Estimated by a model fitted to DFT

SiC, mobile interstitial Ta, q = +4, 4H / ML-r2SCAN / kinetic barrier to long-range diffusion 2.17 eV